crystal & functional & remark & result \\
\hline
glassy Ge0.2Si0.11As0.34Te0.35 & ML-HSE06 & a learned potential made the glass & estimated energy gap excluding band tails 1.5 eV \\
crystalline Zr3HfN4 gate electrode on a-Al2O3 & ML-r2SCAN & a learned potential made the glass; this method failed a lab check & Φm,eff 4.0 eV \\